# A fitted model's guesses for possibly hypothetical materials (not calculations)

formula & symmetry & system & method & remark & ionization energy [eV] \\
\hline
SrMnSi$_{2}$O$_{6}$ & C2/c & (100) facet, from the bulk band edges & ML-r²SCAN+U & - & 3.97 \\
BiDy3S6 & P21/m & (10-2) surface, from the bulk band edges & ML-r²SCAN+rVV10 & 4f levels left out & 5.99 \\
SnGeWO$_{6}$ & P312 & (11$\bar{2}$2) facet, from the bulk band edges & ML-HSE06 hybrid DFT & - & 6.24 \\
cryolite-type Na$_{3}$InF$_{6}$ & - & (10$\bar{1}$) facet, from the bulk band edges & ML-r2SCAN meta-GGA & - & 9.10 \\
Zn$_{3}$BeTe$_{4}$ & I$\bar{4}$2m & (103) facet, from the bulk band edges & ML-r²SCAN+rVV10 & - & 5.36 \\
PbBr2 & Pnma & (101) surface, from the bulk band edges & ML-HSE06 hybrid DFT & - & 7.42 \\
SiSe5 & C2/m & (001) surface, from the bulk band edges & ML-r²SCAN+rVV10 & - & 5.52 \\
K5V3F14 & P4/mnc & (100) surface, from the bulk band edges & ML-HSE06 hybrid DFT & - & 5.39 \\
MgN$_{2}$O$_{6}$ & C2/c & (110) facet, from the bulk band edges & ML-r2SCAN meta-GGA & - & 8.46 \\
Cs2LiLuAs2 & Ibam & (010) surface, from the bulk band edges & ML-HSE06 hybrid DFT & - & 1.88 \\
Ca$_{3}$ZnO$_{4}$ & Pmn2$_{1}$ & (110) facet, from the bulk band edges & ML-r2SCAN meta-GGA & - & 4.22 \\
CuInAl$_{4}$P$_{8}$ & P$\bar{4}$2m & (101) facet, from the bulk band edges & ML-HSE06 hybrid DFT & - & 5.70 \\
Y$_{2}$CSe & R$\bar{3}$m & (0001) facet, from the bulk band edges & ML-r2SCAN meta-GGA & - & 5.48 \\
Ba$_{4}$NaAuO$_{6}$ & Cmcm & (110) facet, from the bulk band edges & ML-HSE06 hybrid DFT & - & 3.77 \\
CaBe5As5P & P-3m1 & (10-12) surface, from the bulk band edges & ML-HSE06 hybrid DFT & - & 4.67 \\
SrGe$_{4}$(TaO$_{4}$)$_{6}$ & P$\bar{1}$ & (001) facet, from the bulk band edges & ML-HSE06 hybrid DFT & - & 8.29 \\